Values estimated by a neural network for real and hypothetical materials:

With ML-r2SCAN, we obtain for monoclinic In6AuSn2 in C2/m, #12 an absorption cross section per unit volume of a small sphere in water from 700 to 1350 nm of 1.63 μm²/μm³.